amorphous Ge55Fe45 oxide by ML-r2SCAN+rVV10 (remark: a learned potential made the glass) → dens. 4.32 g cm⁻³
Si(100) contacted by EuSi₂ by ML-DFT (r2SCAN) → specific interface energy γi 1.17 J/m²
amorphous Y56Sb32Mg12 oxide by ML-hybrid DFT (HSE06) (remark: a learned potential made the glass) → predicted electronic band gap taking tail states into account 4.38 eV
SiO₂-WO₃-Y₂O₃ glass (46.4 mol% WO₃ and 3.1 mol% Y₂O₃, balance SiO₂) by ML-r2SCAN+rVV10 (remark: a learned potential made the glass) → Young's modulus 43.7 GPa
CeYN₂(101̄10) (space group #166) by ML-DFT (r2SCAN) → r²SCAN ΔE_ads(H) -0.44 eV
Zn₂HfO₄(010) (space group #9) by ML-r2SCAN+rVV10 → valence band maximum below the vacuum level 6.38 eV
SiO₂-TiO₂-GeO₂-B₂O₃ glass (24.3 mol% TiO₂, 19 mol% GeO₂ and 5.8 mol% B₂O₃, balance SiO₂) by ML-r2SCAN+rVV10 (remark: a learned potential made the glass) → Young's modulus 55 GPa
Ta(110) (Im3̄m) on a MgTa₂O₆(100) (P4₂/mnm) substrate by ML-r2SCAN+rVV10 with HSE06 band edges (remark: this method failed a lab check) → Schottky barrier height for electrons 0.58 eV
SrCa₂LaFeCuIr₃(001) (space group #123) by ML-RPBE → RPBE Ead(CO) -1.22 eV
Ga₂AsP(001) contacted by Hf₂Si by ML-DFT (r2SCAN) → specific interface energy γi 0.48 J/m²
2L-MgCl₂ (SG 164) by ML-r2SCAN+rVV10 (remark: this method failed a lab check) → W_sep 0.168 J/m²
In₂Ir₂O₇ (space group #227) by ML-DFT (r2SCAN) → modulus of elasticity in shear 91 GPa
Ba3Pd2Fe4 (space group C2/m) by ML-r2SCAN+rVV10 → ħω_p 1.94 eV
CdTi₅Nb₆O₂₆ (space group #10) by ML-HSE06, on the structure from r2SCAN → electronic dielectric constant 5.25
ScPdF5 (space group C2) by ML-hybrid DFT (HSE06) → electronic dielectric constant 2.46
Mo in Ru at 650 K by ML-DFT (r2SCAN) → free energy change per solute atom on segregation from the bulk to grain boundaries -0.15 eV